Calculated results with some random noise added

1. BAs (F-43m), Zn migration by the interstitial mechanism, zinc-blende, charge +2: approximate hybrid DFT (HSE06) 3D migration barrier 1.64 eV
2. α-quartz germanium dioxide (P3121, #152), interstitial Cu (Cu_i) diffusion, charge state +1: approximate hybrid DFT (HSE06) barrier to migration in the [0 0 1] direction 0 eV